Estimates, from a fitted model

Columns: ML-estimated mean atomic volume [Å³]; ML-estimated compression modulus [GPa]; ML-estimated thermal conductivity λ [W/m·K]
YbSnGa = 24.1, 54, 11.9
Sm21Mn8Al7C12 = 20.0, 90, 2.23
P4/nmm EuPbSF = 22.8, 48.7, 2.68
Pnma TbAlIr = 19.04, 129, 14.6
NiHfCl₆ = 24.2, 16.0, 1.58
K4Tb6Te3O24 = 14.36, 111, 1.82
Rb2Ti4O9 = 13.70, 110, 2.31
P6₃/m Eu(KO)₃ = 20.4, 45.7, 2.36
NdSe₂ = 24.4, 74, 3.15
YPtKBi = 27.1, 50, 9.2
Ba₄Ti₂.₆Pt₀.₄O₁₀ = 14.79, 104, 1.53
LuHf6Fe4Sn3O13 = 13.52, 154, 2.39
C2/m MnC₂(ON)₂ = 12.96, 48.9, 3.51
Ba₂Er₂MnGe₄O₁₄ = 14.56, 101, 1.85
BaCaO2 = 17.48, 90, 3.01
Cmcm Mg₂Al₃Pd = 17.50, 82, 43.0